crystal & symmetry & functional & atomization energy per atom with SOC [eV/atom] \\
\hline
Fe$_3$NiPt$_2$ & C2/m & ML-r2SCAN & 4.99 \\
Sr3GaAu3 & Pmm2 & ML-r2SCAN & 3.48 \\
Y4S3Te & Cmmm & ML-r2SCAN & 5.47 \\
CsLiMgH$_4$ & P4/nmm & ML-r2SCAN & 2.25 \\
BaAuSb$_2$Zn & Imm2 & ML-r2SCAN & 3.06 \\
Ca8Au2Ge & Cm & ML-r2SCAN & 2.96 \\
Ag$_2$PtO$_2$ & Immm & ML-r2SCAN & 3.63 \\
FPdCuSn & P$\bar{3}$m1 & ML-r2SCAN & 3.84 \\
TiMo & Pmma & ML-r2SCAN & 5.18 \\
BiMnFe$_2$ & P4/mmm & ML-r2SCAN & 3.27 \\
Cs$_2$Rb$_2$OsO$_4$ & C2/m & ML-r2SCAN & 3.86 \\
Ra8As5Se & I-4 & ML-r²SCAN+rVV10 & 3.59 \\
Ba$_5$Ca$_6$Mg$_2$Sb$_9$P & Pmm2 & ML-r²SCAN+rVV10 & 3.63 \\
ReAsOBr$_8$ & Pnma & ML-r²SCAN+rVV10 & 2.75 \\
Ba$_4$SnPt$_2$Rh$_3$ & I$\bar{4}$ & ML-r2SCAN & 4.24 \\
Sc$_6$Ni$_2$Bi & Immm & ML-r2SCAN & 4.29 \\
W$_9$S$_{17}$ & C2/m & ML-r²SCAN+rVV10 & 5.60 \\
Ti$_5$Ga$_4$ & I4/m & ML-r2SCAN & 4.21 \\
Ta$_5$Sb$_3$PdSO$_6$ & P2$_1$/m & ML-r²SCAN+rVV10 & 6.32 \\
TlIn$_4$Cl$_5$ & Cc & ML-r²SCAN+rVV10 & 2.77 \\
La5Sn3O & I4/mcm & ML-r2SCAN & 4.88 \\
La4Y4Zr9In3 & Cmcm & ML-r2SCAN & 4.61 \\
Y$_3$MgSb$_2$Pt$_{21}$ & P4/mmm & ML-r2SCAN & 5.35 \\
CaHF3 & P21/c & ML-r2SCAN & 4.70 \\
La2Bi2PdPt & P-6m2 & ML-r2SCAN & 4.52 \\
PbCu$_2$Sb$_2$Se$_6$ & P$\bar{1}$ & ML-r²SCAN+rVV10 & 3.10 \\
La$_2$Rh$_4$As$_3$P & P$\bar{4}$m2 & ML-r2SCAN & 5.17 \\
NaNi$_2$InO & P4/nmm & ML-r2SCAN & 3.69 \\
V$_2$Se$_9$ & C2/c & ML-r²SCAN+rVV10 & 3.53 \\
In$_2$ScTaO$_7$ & P1 & ML-r2SCAN & 5.96 \\
La3CoTe & P4/n & ML-r²SCAN+rVV10 & 4.62 \\
Ca$_2$Y$_4$Ni$_8$SnAs$_2$ & Amm2 & ML-r2SCAN & 4.48 \\